Approximate values from a learned model for real and hypothetical materials.

ML-r2SCAN+rVV10 run on Pb(111) on TaC(110) (rock salt structure) (remark: this method failed a lab check) finished: work of separation (WoS) = 2.16 J m-2
ML-r2SCAN+rVV10 run on cerium (111)/zirconia (111) (baddeleyite type) interface (remark: this method failed a lab check) finished: work of separation (WoS) = 1.74 J m-2
ML-r2SCAN+rVV10 run on Li(110) on WO3(001) (monoclinic tungsten trioxide structure) (remark: this method failed a lab check) finished: work of separation (WoS) = 2.82 J m-2
ML-r2SCAN+rVV10 run on Fe(110) on Ti-ended Ti3AlC2(0001) (312 MAX structure) (remark: this method failed a lab check) finished: work of separation (WoS) = 4.70 J m-2
ML-r2SCAN+rVV10 run on cobalt aluminide (110)/orthorhombic perovskite-structured calcium titanate (001) interface (remark: this method failed a lab check) finished: work of separation (WoS) = 1.30 J m-2
ML-r2SCAN+rVV10 run on antimony (0001)/Hf-terminated orthorhombic perovskite-structured strontium hafnate (101) interface (remark: this method failed a lab check) finished: work of separation (WoS) = 0.44 J m-2
ML-r2SCAN+rVV10 run on AgMg (110)/silicon nitride (0001) (α-silicon nitride type) interface (remark: this method failed a lab check) finished: work of separation (WoS) = 1.75 J m-2
ML-r2SCAN+rVV10 run on Ca(111) on Pt2Si(112) (ThH2 structure) (remark: this method failed a lab check) finished: work of separation (WoS) = 2.91 J m-2